Estimated by a model fitted to DFT

[estimated r²SCAN+rVV10] L12 NbIr3(111) deposited on cubic GaP(110) (remark: this method failed a lab check: work of separation): ideal work of separation (W_sep) = 2.79 J m⁻²
[estimated r²SCAN+rVV10] trigonal BeF2(10-10) deposited on orthorhombic Sr3GeO(100): ideal work of separation (W_sep) = 1.12 J m⁻²
[estimated r²SCAN+rVV10] monoclinic CuAl(001) deposited on cubic MgAl2O4(100) (remark: this method failed a lab check: work of separation): ideal work of separation (W_sep) = 2.06 J m⁻²
[estimated r²SCAN+rVV10] tetragonal CuAlS2(110) deposited on cubic BaSnO3(110): ideal work of separation (W_sep) = 1.57 J m⁻²
[estimated r²SCAN+rVV10] triclinic HfZrO4(001) [baddeleyite (001)] deposited on Ruddlesden-Popper Ca3Ti2O7(110): ideal work of separation (W_sep) = 2.24 J m⁻²
[estimated r²SCAN+rVV10] Pm-3m KMgF3(100) on Fm-3m CdF2(111): ideal work of separation (W_sep) = 0.53 J m⁻²
[estimated r²SCAN+rVV10] Li(110)/polar orthorhombic hafnia-structured HfO2(110) stack (remark: this method failed a lab check: a work of adhesion's change between two substrates): separation work = 1.61 J m⁻²
[estimated r²SCAN+rVV10] hexagonal NbN(10-12) deposited on bcc Cr(100): ideal work of separation (W_sep) = 4.88 J m⁻²
[estimated r²SCAN+rVV10] β′-TaRu(101) deposited on orthorhombic KO(111) (remark: this method failed a lab check: work of separation): ideal work of separation (W_sep) = 0.52 J m⁻²
[estimated r²SCAN+rVV10] rock-salt MgO(100) deposited on orthorhombic Ag2GeS3(110): ideal work of separation (W_sep) = 0.58 J m⁻²
[estimated r²SCAN+rVV10] tetragonal YB4(100) deposited on orthorhombic BaBr2(001) (remark: this method failed a lab check: work of separation): ideal work of separation (W_sep) = 0.72 J m⁻²
[estimated r²SCAN+rVV10] hexagonal MgB2(0001) deposited on cubic YSe(100): ideal work of separation (W_sep) = 2.83 J m⁻²
[estimated r²SCAN+rVV10] Ce(001)/B-terminated MgB2(10−14) stack (remark: this method has passed no lab check, and failed one on pairs that react): separation work = 2.65 J m⁻²
[estimated r²SCAN+rVV10] F-43m CdTe(110) on I41/amd TbVO4(100): ideal work of separation (W_sep) = 0.48 J m⁻²
[estimated r²SCAN+rVV10] antiperovskite Ti3AlN(111) deposited on rhombohedral CaCO3(10-11) (remark: this method failed a lab check: work of separation): ideal work of separation (W_sep) = 1.1 J m⁻²
[estimated r²SCAN+rVV10] fcc Ag(100) deposited on hexagonal MoSe2(0001) (remark: this method failed a lab check: work of separation): ideal work of separation (W_sep) = 0.87 J m⁻²